According to ML-r2SCAN+U, NiInRbO3 in Cmcm has a mean electron mass of 0.4 m_e.
According to ML-r²SCAN, Ti2In2CaO8 in I-4 has a mean electron mass of 0.6 m_e.
According to ML-r²SCAN, BeHf2LaLi2N5 in I-42d has a mean electron mass of 0.6 m_e.
According to ML-r2SCAN+rVV10, C13H12BrF3O2 in P21 has a mean electron mass of 7 m_e.
At the ML-r2SCAN+rVV10 level, N2H8InF5 in C2/c shows a mean electron mass of 0.6 m_e.
According to ML-r2SCAN+rVV10, BiKRbCs in R3m has a mean electron mass of 0.14 m_e.
According to ML-r2SCAN+rVV10, Ta4HfBa3SeS14 in C2/m has a mean electron mass of 0.6 m_e.
At the ML-r2SCAN+rVV10 level, C5H12N2O in P-1 shows a mean electron mass of 2.6 m_e.
At the ML-r2SCAN+rVV10 level, SbTeSe4 in P-1 shows a mean electron mass of 0.5 m_e.
According to ML-r2SCAN+rVV10, Zn2RhKCl8 in R-3 has a mean electron mass of 6 m_e.
According to ML-r2SCAN+rVV10, AmKGeSb6S12 in P1 has a mean electron mass of 5 m_e.
At the ML-r2SCAN+U level, CrYAsO6 in P42nm shows a mean electron mass of 7 m_e.
According to ML-r2SCAN+U+rVV10, cesium trichlorotitanate(III) (CsTiCl3) in P-421c has a mean electron mass of 10 m_e.
According to ML-r²SCAN, BiTaP4S14 in P21/c has a mean electron mass of 3 m_e.
At the ML-r2SCAN+rVV10 level, Y3LiSe4BrCl in R3 shows a mean electron mass of 0.9 m_e.
According to ML-r2SCAN+rVV10, C12H15Cl3NO5P in P21 has a mean electron mass of 9 m_e.